# Learned estimates of DFT results for real and hypothetical materials (not simulated directly)

## triclinic Y2Al3Ag2SbPt5 [P1, triclinic]
ML-r2SCAN meta-GGA results
Drude plasma energy ħΩ_p: 3.51 eV

## Mg2Pd4Bi3 [C2/m]
ML-r2SCAN meta-GGA results
Drude plasma energy ħΩ_p: 4.21 eV

## trigonal Hf3ZrTiS8 [P-3m1, trigonal]
ML-r2SCAN meta-GGA results
Drude plasma energy ħΩ_p: 2.64 eV

## hexagonal BaLaMn2CoSe6 [P-6m2, hexagonal]
ML-r2SCAN meta-GGA results
Drude plasma energy ħΩ_p: 1.32 eV

## monoclinic Cu4Pt2Mg [C2/m, monoclinic]
ML-r2SCAN meta-GGA results
Drude plasma energy ħΩ_p: 5.79 eV

## monoclinic Y2PdCo [P21/m, monoclinic]
ML-r2SCAN meta-GGA results
Drude plasma energy ħΩ_p: 2.35 eV

## Ba4Si12PtRh3O3 [I4/mmm]
ML-r2SCAN meta-GGA results
Drude plasma energy ħΩ_p: 2.73 eV

## Fe2TaSi [P4mm]
ML-r2SCAN meta-GGA results
Drude plasma energy ħΩ_p: 3.13 eV

## monoclinic Ca2Rh2Ge [C2/c, monoclinic]
ML-r2SCAN meta-GGA results
Drude plasma energy ħΩ_p: 2.61 eV

## hexagonal Ir5Cr3O [P63/mcm, hexagonal]
ML-r2SCAN meta-GGA results
Drude plasma energy ħΩ_p: 2.71 eV

## monoclinic GeMo5Ir6Ru [Cm, monoclinic]
ML-r2SCAN meta-GGA results
Drude plasma energy ħΩ_p: 4.05 eV

## Th4ScC5 [I4/m]
ML-r2SCAN meta-GGA results
Drude plasma energy ħΩ_p: 3.22 eV